Estimates for ideal, clean interfaces

## Cu(001)/V-terminated cubic perovskite-type SrVO$_{3}$(001)
ML-r²SCAN+rVV10 results
remark: this method has passed no lab check, and failed one on pairs that react
interface separation energy: 1.39 J m⁻²

## Fm-3m HfN(100) on P-3m1 Ni2In3(0001)
ML-r²SCAN+rVV10 results
work of separation per unit area: 1.76 J m⁻²

## Ti$_{2}$GaN(0001) [P6$_{3}$/mmc] on top of Pr$_{2}$O$_{3}$(0001) [P$\bar{3}$m1]
ML-r²SCAN+rVV10 results
remark: this method failed a lab check: work of separation
work of separation per unit area: 2.14 J m⁻²

## Nb$_{3}$B$_{2}$(110) [P4/mbm] on top of Ti$_{3}$O(0001) [P$\bar{3}$1c]
ML-r²SCAN+rVV10 results
work of separation per unit area: 5.57 J m⁻²